Estimates, from a fitted model

For each compound: ML-estimated Debye characteristic temperature [K]; ML-estimated average atomic volume [Å³]; ML-estimated elastic modulus [gigapascals]; ML-estimated ΔH_f [eV/atom]; ML-estimated shear modulus [GPa]
Ti0.822Nb0.272Al0.8698Ga0.0362 503 16.55 190 -0.41 76
B0.7Ta0.3 668 8.85 552 -0.66 228
NaOsO2.96S0.04 450 11.12 170 -1.4 69
Co1.25Ge0.96Pb0.04 386 12.95 200 -0.19 75
HfO6Sr2Zr 495 13.75 220 -3.7 93
Pd3Bi2 169 19.48 69 -0.31 23.4
YSc2 295 27.4 71 -0.13 28.3
ZrVB4 967 9.00 541 -0.9 231